compound & symmetry & case & theory & remark & result \\
\hline
(001) orthorhombic Sc2S3 surface & Fddd, orthorhombic & - & an ML model of the study of adsorption in HSE06 (starting from r²SCAN's structures) & - & ΔE_S* (HSE06) 0.3 eV \\
Cs5Mo4SbO16 & Pbcn & Mo and Sb on each other's sites, charge: 0 & ML-r²SCAN & - & formation energy of a close antisite pair 2.3 eV \\
triclinic Cu5MgO8 & P-1, triclinic & - & ML-HSE & - & high-frequency dielectric constant 9 \\
K2HfSe3 & C2/c & - & ML-G0W0 with spin-orbit coupling & - & predicted electronic band gap 3.0 eV \\
orthorhombic BaZnS2 & Pnma, orthorhombic & zinc vacancy hopping, ion charge: 2, path: the easiest & ML-r²SCAN on a learned potential's paths & - & migration energy barrier 1.2 eV \\
β-Al0.75Ga1.25O3/β-Al0.5In0.25Ga1.25O3 on β-Al0.25In0.25Ga1.5O3(010) & - & - & an ML model of a dielectric-dependent hybrid with spin–orbit coupling & this method failed a lab check & CBM of the second layer relative to the first layer -0.5 eV \\
a-Ti0.6N0.4O1.8/SiGe stack & - & - & ML-r²SCAN with hybrid band edges & a learned potential made the glass; this method failed a lab check & conduction-edge offset (barrier for electrons) 0.5 eV \\
rhombohedral Rb2NaAl3F12 & R-3m, rhombohedral & - & ML-r²SCAN & - & electron band mass 0.5 m_e \\
YAg on AlAs(001) & - & - & ML-r²SCAN & - & interfacial energy γ -0.7 J/m^2 \\
Ni(111) bonded to LaGaO3(120) & - & - & ML-r²SCAN+rVV10 with HSE06 band edges & - & n-type Schottky barrier 2.5 eV \\
InAlP2(001)/HfRh3 interface & - & - & ML-r²SCAN & - & interfacial energy γ -0.2 J/m^2 \\
cubic Ni3Zn4Ge4 & P-43m, cubic & - & ML-r²SCAN & - & plasma energy ħω_p 5.8 eV \\
amorphous Y53Zn30Ge17 oxide & - & - & ML-r²SCAN+rVV10 & a learned potential made the glass & Young's modulus of elasticity 102 GPa \\
Bi4Te3S3 & R3m & (11-20) surface & ML-r²SCAN & - & CH3 adsorption energy using the regularized-restored SCAN (r²SCAN) functional 1.0 eV \\
Hf & P63/mmc & dilute Co solute & ML-r²SCAN & - & solution enthalpy referenced to the pure solute element 1.1 eV \\
monoclinic PoSn2O6 & C2/m, monoclinic & - & ML-r²SCAN, quasi-harmonic to first order & - & direction-averaged linear expansion coefficient αL(300 K) computed with the r2SCAN functional 6 10⁻⁶/K \\
a-Si0.6Ti0.4O1.106N0.596 & - & - & ML-r²SCAN & a learned potential made the glass & ΔEf -2.2 eV/atom \\
monoclinic YB5O9 & P21/c, monoclinic & - & ML-HSE & - & predicted electronic band gap 7.6 eV \\
HgCdAsBr in bilayer form & - & - & ML-r²SCAN+rVV10 & this method failed a lab check & work of separation W_sep 0.36 J/m^2 \\
(100) tetragonal LaNi2SbAs surface & P4/nmm, tetragonal & - & ML-r²SCAN & - & work function Φ 3.9 eV \\
(001) monoclinic HgCa2O3 surface & C2/m, monoclinic & - & ML-r²SCAN & - & E_vac − E_VBM 5.1 eV \\
C14H18MgO6 & P21/c & - & ML-r²SCAN+rVV10 & - & electron band mass 7 m_e \\
β-Al0.75In0.5Ga0.75O3/β-Ga0.75Al1.25O3 interface, coherently strained to (001)-oriented β-Al0.5In0.25Ga1.25O3 & - & - & an ML model of a dielectric-dependent hybrid with spin–orbit coupling & this method failed a lab check & CBM of the second layer relative to the first layer 1.0 eV \\
tetragonal Ag2HgSiSe4 & I-42m, tetragonal & - & ML-r²SCAN & - & high-frequency dielectric constant 9 \\